{"compound": "rhombohedral La₂PTe", "space_group": "R3̄m", "method": "ML-DFT-r2SCAN", "G [GPa]": 37.7}
{"compound": "tetragonal RuTc₄Si₃", "space_group": "I4/mcm", "method": "ML-DFT-r2SCAN", "G [GPa]": 104}
{"compound": "monoclinic BaEu(SO₃)₂", "space_group": "C2/c", "method": "ML-DFT-r2SCAN", "G [GPa]": 19.4}
{"compound": "tetragonal LaNiPtSb₂", "space_group": "P4/nmm", "method": "ML-DFT-r2SCAN", "G [GPa]": 39.0}
{"compound": "Fe4Ni3Te3Pd13", "space_group": "P-4m2", "method": "ML-DFT-r2SCAN", "G [GPa]": 42.7}
{"compound": "monoclinic Ti₁₀Zn₁₂Ni₃Au₅", "space_group": "C2", "method": "ML-DFT-r2SCAN", "G [GPa]": 56}
{"compound": "SrCaIn4Se8", "space_group": "R3m", "method": "ML-r²SCAN+rVV10", "G [GPa]": 8.8}
{"compound": "tetragonal Si₂H₂₀C₁₄O", "space_group": "P4/nmm", "method": "ML-r²SCAN+rVV10", "G [GPa]": 5.7}